Approximate values from a learned model for possibly hypothetical materials

We ran ML-HSE06 on a learned potential's paths on N vacancy (v(N)) diffusion in aluminium nitride (AlN) (P63mc) (ion charge: -3, path: the easiest) and found that its diffusion energy barrier is 3.1 eV.
When Hg migration by the interstitial mechanism in Hg8Br3ClO4 (C2/c) (charge: 2, path: the easiest) is calculated with ML-r2SCAN on a learned potential's paths, the diffusion energy barrier is 0.4 eV.
We ran ML-r2SCAN on a learned potential's paths on Si vacancy (v(Si)) diffusion in Zr2SiN4 (Pnma) (ion charge: 2, path: the easiest) and found that its diffusion energy barrier is 2.6 eV.
We ran ML-r2SCAN on a learned potential's paths on Zn vacancy (v(Zn)) diffusion in potassium rubidium zinc oxide KRbZnO2 (Ibam) (ion charge: 3, path: the easiest) and found that its diffusion energy barrier is 1.5 eV.